Approximate values from a learned model for real and hypothetical materials.

ML-DFT-HSE06 run on TlCl3 (space group R-3c), interstitial Tl (remark: further charges may be stable) finished: transition level above valence band (+1/0) = 2.24 eV